# Properties predicted by machine learning for materials that may not exist (not simulated directly)

## Y2C(0001) deposited on CdTe(100)
ML-r2SCAN+rVV10 with HSE06 band edges results
remark: this method failed a lab check
electron injection barrier: 0.0 eV

## Pt2Te3(0001) deposited on Ag2BaSnS4(001)
ML-r2SCAN+rVV10 with HSE06 band edges results
remark: this method failed a lab check
electron injection barrier: 0.8 eV

## TaAs2(100) deposited on RbO(011)
ML-r2SCAN+rVV10 with HSE06 band edges results
remark: this method failed a lab check
electron injection barrier: 2.6 eV

## TiN(100) deposited on MgS(100)
ML-r2SCAN+rVV10 with HSE06 band edges results
remark: this method failed a lab check
electron injection barrier: 0.9 eV

## P63/mmc NiSb(10-10) on F-43m LiZnN(110)
ML-r2SCAN+rVV10 with HSE06 band edges results
remark: this method failed a lab check
electron injection barrier: 0.7 eV

## Ca(100) deposited on YCuO2(11-22), coincidence cell 2
ML-r2SCAN+rVV10 with HSE06 band edges results
remark: this method failed a lab check
electron injection barrier: 1.0 eV

## TiRe(110) deposited on YAlO3(001)
ML-r2SCAN+rVV10 with HSE06 band edges results
remark: this method failed a lab check
electron injection barrier: 3.1 eV

## Ta(110) deposited on NaInSe2(10-14)
ML-r2SCAN+rVV10 with HSE06 band edges results
remark: this method failed a lab check
electron injection barrier: -0.1 eV

## BaMoO3(100) deposited on ZnF2(100), coincidence cell 2
ML-r2SCAN+rVV10 with HSE06 band edges results
remark: this method failed a lab check
electron injection barrier: 0.7 eV

## TiW(100) [bcc (100)] deposited on SrTe(100), coincidence cell 2
ML-r2SCAN+rVV10 with HSE06 band edges results
remark: this method failed a lab check
electron injection barrier: 0.2 eV

## δ-NbN(100) deposited on CdP2(100)
ML-r2SCAN+rVV10 with HSE06 band edges results
remark: this method failed a lab check
electron injection barrier: 0.8 eV

## Nb4O5(201) deposited on CaMgC2O6(21-34)
ML-r2SCAN+rVV10 with HSE06 band edges results
remark: this method failed a lab check
electron injection barrier: 2.4 eV

## V2AlC(0001) deposited on YNiBi(110)
ML-r2SCAN+rVV10 with HSE06 band edges results
remark: this method failed a lab check
electron injection barrier: 0.1 eV

## Sb2Te(0001) deposited on CuBSe2(101)
ML-r2SCAN+rVV10 with HSE06 band edges results
remark: this method failed a lab check
electron injection barrier: 1.7 eV

## Nb6C5(021) deposited on Y3Al5S12(100) [Ia-3d]
ML-r2SCAN+rVV10 with HSE06 band edges results
remark: this method failed a lab check
electron injection barrier: 0.5 eV

## Fe3Si(111) deposited on Ca2Ga2O5(010)
ML-r2SCAN+rVV10 with HSE06 band edges results
remark: this method failed a lab check
electron injection barrier: 0.8 eV

## NiSi2(111) deposited on rhombohedral GeTe(11-20)
ML-r2SCAN+rVV10 with HSE06 band edges results
remark: this method failed a lab check
electron injection barrier: 0.6 eV

## Ag(110) deposited on La2O2Se(0001)
ML-r2SCAN+rVV10 with HSE06 band edges results
remark: this method failed a lab check
electron injection barrier: 1.5 eV

## Tl(10-10) deposited on CuScO2(11-20)
ML-r2SCAN+rVV10 with HSE06 band edges results
remark: this method failed a lab check
electron injection barrier: 1.9 eV

## Sb(0001) deposited on ferroelectric orthorhombic ZrO2(210)
ML-r2SCAN+rVV10 with HSE06 band edges results
remark: this method failed a lab check
electron injection barrier: 2.3 eV

## SrNbO3(100) deposited on KLaO2(10-14)
ML-r2SCAN+rVV10 with HSE06 band edges results
remark: this method failed a lab check
electron injection barrier: 1.0 eV

## MnGa(001) deposited on Lu2Si2O7(110)
ML-r2SCAN+rVV10 with HSE06 band edges results
remark: this method failed a lab check
electron injection barrier: 1.7 eV

## Fm-3m YSe(100) on C2/m Ga2O3(100)
ML-r2SCAN+rVV10 with HSE06 band edges results
remark: this method failed a lab check
electron injection barrier: -0.2 eV

## Ti9Se2(010) deposited on Ag2O3(010)
ML-r2SCAN+rVV10 with HSE06 band edges results
remark: this method failed a lab check
electron injection barrier: 0.3 eV

## Cu(111) deposited on TlInS2(0001)
ML-r2SCAN+rVV10 with HSE06 band edges results
remark: this method failed a lab check
electron injection barrier: 0.0 eV

## Au(110) deposited on Ca2Si(100)
ML-r2SCAN+rVV10 with HSE06 band edges results
remark: this method failed a lab check
electron injection barrier: 0.5 eV

## ZrSi(010) deposited on Si2N2O(010)
ML-r2SCAN+rVV10 with HSE06 band edges results
remark: this method failed a lab check
electron injection barrier: 3.9 eV

## monoclinic MoO2(10-1) deposited on KO(111)
ML-r2SCAN+rVV10 with HSE06 band edges results
remark: this method failed a lab check
electron injection barrier: 3.5 eV

## TiSe2(0001) deposited on Sr3Ti2O7(001)
ML-r2SCAN+rVV10 with HSE06 band edges results
remark: this method failed a lab check
electron injection barrier: 2.9 eV

## Ag(110) deposited on Mg4Ta2O9(0001)
ML-r2SCAN+rVV10 with HSE06 band edges results
remark: this method failed a lab check
electron injection barrier: 2.5 eV

## Cu(110) deposited on Ba3GeO(010)
ML-r2SCAN+rVV10 with HSE06 band edges results
remark: this method failed a lab check
electron injection barrier: 0.7 eV

## In(001) deposited on CaPtO3(110)
ML-r2SCAN+rVV10 with HSE06 band edges results
remark: this method failed a lab check
electron injection barrier: 1.9 eV